Surrogate-model predictions

crystal & symmetry & case & theory & remark & result \\
\hline
monoclinic ZrO2 & P21/c & 1NN complex of a single K atom replacing Zr with a single Cu atom replacing Zr & ML-HSE06 & shallow levels aren't counted & transition level above valence band (-4/-5) 2.89 eV \\
tetragonal SrTiO3 & - & Cl on the O site next to Zn at a Sr site & surrogate HSE06 & - & binding energy (attraction positive) for Cl_O(+1) + Zn_Sr(0) → Cl_O–Zn_Sr(+1) 0.52 eV \\